ML-r²SCAN predicts that the (101) surface of Ba2Sr7Ti3Ge2O19 (C2) has a γ_surf of 1.06 J/m^2.
ML-r²SCAN gives Mg₁₅Pt₂Sc₂ (#166) an intraband plasma frequency of 3.49 eV.
ML-r²SCAN predicts that the (123) surface of Sr2Na17 (I-4) has a work function φ of 2.72 eV.
ML-r²SCAN gives the (201) surface of KS₄Zr₂ (#11) a work function φ of 3.62 eV.